Estimated by a model fitted to DFT

crystal, method, remark, work of separation [J/m²]
FeB-type TiB(210) with a tetragonal Mo₂N(101) overlayer, surrogate r2SCAN+rVV10, -, 4.5
tetragonal AlInP₂(100) [zincblende (110)] with a tetragonal Ba₂ZrO₄(001) overlayer, surrogate r2SCAN+rVV10, -, 0.8
rhombohedral SrCN₂(01-12) with an orthorhombic CaTiO₃(001) overlayer, surrogate r2SCAN+rVV10, -, 1.2
hexagonal La(0001) with a hexagonal C(0001) overlayer, surrogate r2SCAN+rVV10, -, 0.9
trigonal MgAl₂C₂(10-11) with an orthorhombic Ba₂ZnAs₂(010) overlayer, surrogate r2SCAN+rVV10, -, 0.7
cubic AuZn(110) with a MgCu2-type YPt₂(100) overlayer, surrogate r2SCAN+rVV10, -, 2.9
rhombohedral Bi₂Te₃(0001) with an orthorhombic BaZnOS(001) overlayer, surrogate r2SCAN+rVV10, -, 0.3
cubic ScAl₃(110) with a FeB-type TiB(101) overlayer, surrogate r2SCAN+rVV10, -, 3.5
trigonal InSiTe₃(0001) with a t-ZrO₂(101) overlayer, surrogate r2SCAN+rVV10, -, 0.4
Cr(110) on Mo-ended MoB2(0001) (rhombohedral MoB2 structure), surrogate r2SCAN+rVV10, "this method has passed no lab check, and failed one on pairs that react", 4.7
hexagonal Hf(10-11) with an orthorhombic PtGe(001) overlayer, surrogate r2SCAN+rVV10, -, 4
zircon-type TaBO₄(110) with a β-Ta₂N(0001) overlayer, surrogate r2SCAN+rVV10, this method failed a lab check: work of separation, 3.2